These calculated values have been blurred a little, so none is exact.

In the approximate PBE0 description of Ca on Al's site next to Ca on Al's site in wurtzite AlN (P63mc), the complex binding energy for Ca(Al)[+1] + Ca(Al)[+1] → (Ca(Al)–Ca(Al))[+2] (energy cost of separating the pair) is -0.3 eV.
We consider As on C's site next to O on C's site in C (Fd-3m), for which the approximate HSE complex binding energy for As(C)[+1] + O(C)[0] → (As(C)–O(C))[+1] (energy cost of separating the pair) is about 1.27 eV.
With approximate HSE, the complex binding energy for Cd(Ga)[-1] + O(P)[+1] → (Cd(Ga)–O(P))[0] (energy cost of separating the pair) for Cd on Ga's site next to O on P's site in zinc-blende GaP (F-43m) is about 1.2 eV.
According to approximate HSE, the complex binding energy for Ag(Cd)[-1] + Ga(Cd)[+1] → (Ag(Cd)–Ga(Cd))[0] (energy cost of separating the pair) for Ag on Cd's site next to Ga on Cd's site in zinc-blende CdTe (F-43m) equals about 0.05 eV.
For a system consisting of Ga on Hf's site next to Ta on Hf's site in HfZrO4 (Pc, an ordered alloy) (remark: some electrons of Ga_Hf–Ta_Hf(-4) may be the host's own; the host may rearrange around Ga_Hf–Ta_Hf(-4); some electrons of Ta_Hf(-3) may be the host's own), the approximate r²SCAN complex binding energy for Ga(Hf)[-1] + Ta(Hf)[-3] → (Ga(Hf)–Ta(Hf))[-4] (energy cost of separating the pair) is -0.04 eV.
Evaluating the complex binding energy for p-type limit, EF = Ev (energy cost of separating the pair) for Al on Zn's site next to interstitial F in InGaZnO4 (P2/m, an ordered alloy) (remark: the host may rearrange around Al_Zn–F_i(+1); F_i can rearrange into a lower defect) with approximate HSE gives 0.18 eV.
In approximate HSE, the complex binding energy for Si(Al)[+1] + Si(Al)[+1] → (Si(Al)–Si(Al))[+2] (energy cost of separating the pair) associated with Si on Al's site next to Si on Al's site in α-Al2O3 (R-3c) is about -0.44 eV.
Next is a defect pair of zirconium at the aluminum position and interstitial hydrogen (Zr(Al)–H(i)) in corundum (Al2O3), where approximate PBE0 puts the complex binding energy for Zr(Al)[-1] + H(i)[-1] → (Zr(Al)–H(i))[-2] (energy cost of separating the pair) at 0.69 eV.
Approximate HSE | a defect pair of gold at a substitutional site and nitrogen at a substitutional site (Au(Si)–N(Si)) in Si-I | complex binding energy for Au(Si)[0] + N(Si)[0] → (Au(Si)–N(Si))[0] (energy cost of separating the pair) | about 1.9 eV
The predicted complex binding energy for p-type limit, EF = Ev (energy cost of separating the pair) for a defect pair of nitrogen at the carbon position and a carbon-site vacancy (N(C)–V(C)) in 3C-SiC (F-43m), using approximate HSE, is about -0.85 eV.
